Calculated results with some random noise added

garnet Y3Al5O12, mobile interstitial Ni carrying total charge +2, unpaired electrons: 2 by approximate HSE06 -> kinetic barrier to long-range diffusion (in all three dimensions) 0.56 eV
ZnSe, +3 state of mobile interstitial Sb, zinc-blende by approximate r2SCAN -> diffusion barrier (in all three dimensions) 0.56 eV
TiSi2, Ge_Ti–V_Ti complex, C54 by approximate r2SCAN -> migration energy (along [1 0 -1]) 3.46 eV
AlN [P63mc], interstitial B atoms [+3], wurtzite by approximate r2SCAN -> migration barrier (within the (0 0 1) plane) 1.43 eV
In2O3, S on interstitial sites [+2], bixbyite by approximate r2SCAN -> migration energy (in all three dimensions) 1.36 eV
litharge-type SnO, Fe interstitial with charge +1, unpaired electrons: 3 by approximate HSE06 -> rate-limiting migration barrier (within the (0 0 1) plane) 0.59 eV
ZnTe, Al_Zn–V_Zn pair with charge -1, zinc-blende by approximate r2SCAN -> migration barrier (in all three dimensions) 1.69 eV
Sc2O3, Cl(i)(-1), bixbyite by approximate r2SCAN (remark: In r2SCAN a form with the displaced host atom further from the guest, or the host further rearranged, lies up to 0.6 eV below the lowest compact form) -> migration barrier (in all three dimensions) 1.53 eV
MgO [Fm-3m], Fe_int carrying total charge 0, rock-salt, unpaired electrons: 2 by approximate HSE06 -> rate-limiting migration barrier (in all three dimensions) 0.37 eV
zinc-blende AlAs, interstitial Ga atoms [+1] by approximate r2SCAN -> migration barrier (in all three dimensions) 1.87 eV
CaF2 [Fm-3m], Ti_Ca-V_Ca pair, q = 0, fluorite-type by approximate HSE06 -> hopping barrier for long-range diffusion (in all three dimensions) 1.65 eV
ZrO2 [P21/c], interstitial Cu atom with charge +1, monoclinic by approximate r2SCAN -> migration barrier (within the (1 0 0) plane) 1.54 eV
SiC, B_C + V_C complex with charge +1, 3C by approximate r2SCAN -> long-range migration barrier (in all three dimensions) 5.71 eV
TiO2 [P42/mnm], interstitial F diffusion, rutile, charge -1 by approximate r2SCAN (remark: In r2SCAN a form with the displaced host atom further from the guest, or the host further rearranged, lies up to 0.2 eV below the lowest compact form) -> rate-limiting migration barrier (along [0 0 1]) 0.67 eV
Si2N2O [Cmc21], Co_i carrying total charge +1, orthorhombic, unpaired electrons: 2 by approximate HSE06 -> rate-limiting migration barrier (along [0 0 1]) 0.34 eV
WSe2 [P63/mmc], Ge_i, q = 0, bulk 2H, unpaired electrons: 2 by approximate HSE06 (remark: r2SCAN's barrier changed by -0.14 eV from the smaller supercell to the larger, so it may not be converged in the cell's size; If the spin changes on the way, to 0 unpaired electrons, the barrier in r2SCAN could be as low as 0.63 eV; If the spin changes on the way, to 0 unpaired electrons, the barrier in HSE06 could be as low as 0.56 eV) -> migration barrier (within the (0 0 1) plane) 1.16 eV